Read every value below as a machine-learned estimate of what the stated method would give, not as a calculation or measurement. Some random noise has been added.

Entry for a single S interstitial with Cr on the Ge sublattice as its nearest neighbour in SiGe, ordered as zinc blende (the real alloy is random): ML-estimated HSE06 pair stabilization energy (energy saved by combining two neutral defects into a neutral complex) = 1.8 eV.
For a monovacancy with one B substituted in its first shell in Ge after capturing the S_i defect (remark: all defects neutral), we find the ML-estimated HSE06 incremental interstitial binding energy to be about 3.6 eV.
The ML-estimated HSE06 data give the trap binding energy (last interstitial only, all species neutral, positive if trapped) for interstitial Mo held at a dopant-vacancy complex of composition PV in germanium as 3.6 eV.
The pair binding energy for Sc on the Si sublattice immediately neighbouring one Pt atom in an interstitial position in SiGe (remark: all defects neutral), according to ML-estimated HSE06, is 2.4 eV.
Within the ML-estimated HSE06 approximation, the pair binding energy (energy of the isolated neutral defects minus that of the neutral pair) for a single Ba atom replacing Si adjacent to Mn occupying one Si site in Si (Fd-3m) takes the value 1.67 eV.
The ML-estimated HSE06 prediction for the binding energy (energy released when two neutral defects form a neutral pair) of a complex of the N-on-Ge substitution and the vanadium interstitial at nearest-neighbour separation in SiGe, ordered as zinc blende (the real alloy is random) is 2.8 eV.
Checked the ML-estimated HSE06 sequential binding energy (energy with which the preformed neutral cluster holds one further neutral interstitial) for the defect in germanium made by adding an extra Co atom between lattice sites to a dopant-vacancy complex of composition Se3V and got 2.1 eV.
Applied to a complex of the N_i defect and one Sn atom in place of a host Ge atom at nearest-neighbour separation in germanium, ML-estimated HSE06 gives the neutral-pair binding energy (positive when the pair is more stable than its separate neutral parts) as 0.40 eV.
In the case of the vacancy-dopant cluster S2InV in silicon, the vacancy-dopant cluster binding energy (amount by which the neutral cluster lies below all its isolated neutral parts) from ML-estimated HSE06 is about 7.3 eV.
